Estimates for ideal, clean interfaces

* TiN(100) deposited on SrCuAs(10-10): ML-estimated r2SCAN+rVV10 (remark: this method failed a lab check: work of separation) work per unit area to separate the interface into two free surfaces 1.1 J/m2
* V3Sn(111) deposited on Li(100): ML-estimated r2SCAN+rVV10 work per unit area to separate the interface into two free surfaces 1.89 J/m2
* PdCu3(100) deposited on LaBi(100): ML-estimated r2SCAN+rVV10 work per unit area to separate the interface into two free surfaces 1.97 J/m2
* TiH2(101) deposited on Ti8C5(01-12): ML-estimated r2SCAN+rVV10 work per unit area to separate the interface into two free surfaces 2.52 J/m2
* Ru(10-11) deposited on Fe3Al2Si4(001): ML-estimated r2SCAN+rVV10 work per unit area to separate the interface into two free surfaces 5.21 J/m2
* FePt(101) deposited on Ge4As2Te7(0001): ML-estimated r2SCAN+rVV10 (remark: this method failed a lab check: work of separation) work per unit area to separate the interface into two free surfaces 1.31 J/m2
* AlB2-type YSi2(10-11) deposited on TaBO4(110): ML-estimated r2SCAN+rVV10 (remark: this method failed a lab check: work of separation) work per unit area to separate the interface into two free surfaces 0.84 J/m2
* YRh2(110) deposited on YGe(010): ML-estimated r2SCAN+rVV10 work per unit area to separate the interface into two free surfaces 3.25 J/m2